These calculated values have been blurred a little, so none is exact

alpha-Al2O3 (space group R-3c), carbon on the aluminum site next to substitutional silicon on the aluminum sublattice; approximate HSE06; binding energy for E_F pinned at the valence band's top -0.22 eV